A machine-learned model estimated all of the following values to approximate the stated functional; they are not calculations or measurements. Some random noise has been added.

System: PdCoO₂ (011̄2) covered first with 13.1 atoms of C per square nanometre and then with Rh (111) (remark: not checked against measurements); functional: estimated DFT-r2SCAN; relaxed separation energy per unit area: 1.17 J m-2.
Checked the estimated DFT-r2SCAN interfacial work of separation (both surfaces relaxed, impurity retained by the one that binds it more strongly) for In (101) deposited over H at 10.5 atoms per nm² on N-terminated tungsten carbide-type TaN (0001) (remark: not checked against measurements) and got 0.3 J m-2.
The estimated DFT-r2SCAN value of the relaxed work of separation for Sr-terminated SrHfO₃ (101) coated with Ce (111), with 3.8 atoms/nm² of H at the boundary (remark: not checked against measurements) is 1.4 J m-2.
In the case of the Zr (0001)/La₂O₃ (0001) junction incorporating S at a dose of 1.0e15 cm^-2 (remark: this method failed a lab check: a work of adhesion's change between two substrates), the relaxed work of separation (cost per unit area of detaching the film, with the impurity on the more favourable face) from estimated r2SCAN+rVV10 is 1.1 J m-2.
In this work, the work of separation after relaxation for RuAl (110) in contact with YF₃ (001) across an interface containing O at 12.6 atoms per nm² (remark: not checked against measurements) at the estimated DFT-r2SCAN level is 0.93 J m-2.
When In (101) in contact with RuSi (110) across an interface containing an amount of N equivalent to 1/4 ML (remark: not checked against measurements) is treated with estimated DFT-r2SCAN, the relaxed film-substrate work of separation is 1.2 J m-2.
